Neural-network predictions for known or invented materials (not first-principles results)

With ML-r2SCAN+rVV10, we obtain for orthorhombic platinum dioxide (010) on a perovskite calcium stannate (100) substrate (remark: this method failed a lab check) a work of separation per unit area of 2.55 J/m².

With ML-r2SCAN+rVV10, we obtain for tetragonal Sr4As2O (001) on an orthorhombic dicalcium silicide (001) substrate (remark: this method failed a lab check) a work of separation per unit area of 0.91 J/m².

With ML-r2SCAN+rVV10, we obtain for tetragonal tin dioxide (100) on a cubic indium phosphide (110) substrate (remark: this method failed a lab check) a work of separation per unit area of 1.04 J/m².

Calculations on orthorhombic Sr3Sn2O7 (100) on a rhombohedral RbErS2 (10-11) substrate with ML-r2SCAN+rVV10 (remark: this method failed a lab check) yield a work of separation per unit area of 0.42 J/m².

With ML-r2SCAN+rVV10, we obtain for C15 YPt2 (110) on a trigonal tellurium (10-10) substrate (remark: this method failed a lab check) a work of separation per unit area of 2.18 J/m².

Calculations on rock-salt cadmium oxide (100) on a tetragonal titanium trialuminide (112) substrate with ML-r2SCAN+rVV10 (remark: this method failed a lab check) yield a work of separation per unit area of 2.35 J/m².

With ML-r2SCAN+rVV10, we obtain for α-CdP2 (100) on a tetragonal CuMnAs (001) substrate (remark: this method failed a lab check) a work of separation per unit area of 1.70 J/m².

With ML-r2SCAN+rVV10, we obtain for hexagonal tungsten mononitride (0001) on a tetragonal barium molybdate (001) substrate (remark: this method failed a lab check) a work of separation per unit area of 2.00 J/m².

With ML-r2SCAN+rVV10, we obtain for hexagonal Ta2AlC (0001) on a fcc nickel (111) substrate (remark: this method failed a lab check) a work of separation per unit area of 5.54 J/m².

Calculations on fcc platinum (100) on an orthorhombic AlInN2 (100) [wurtzite (11-20)] substrate, lattice match 2 with ML-r2SCAN+rVV10 (remark: this method failed a lab check) yield a work of separation per unit area of 2.99 J/m².

With ML-r2SCAN+rVV10, we obtain for Pnma NiSi(011) on Pmn21 Te2SO7(010) (remark: this method failed a lab check) a work of separation per unit area of 0.41 J/m².

With ML-r2SCAN+rVV10, we obtain for Fm-3m LaS(100) on Pbcn W2C(010) (remark: this method failed a lab check) a work of separation per unit area of 2.64 J/m².

Calculations on silica (110) [I-42d] on a rhombohedral sodium bifluoride (01-12) substrate with ML-r2SCAN+rVV10 (remark: this method failed a lab check) yield a work of separation per unit area of 1.55 J/m².

With ML-r2SCAN+rVV10, we obtain for cubic ruthenium disulfide (100) on a P-AuBr (001) substrate (remark: this method failed a lab check) a work of separation per unit area of 0.39 J/m².

With ML-r2SCAN+rVV10, we obtain for cubic hafnium nitride (100) on a trigonal SrMg2N2 (10-11) substrate, lattice match 3 (remark: this method failed a lab check) a work of separation per unit area of 1.14 J/m².

With ML-r2SCAN+rVV10, we obtain for P212121 BeO2H2(001) on Cmmm Nb5B6(010) (remark: this method failed a lab check) a work of separation per unit area of 1.90 J/m².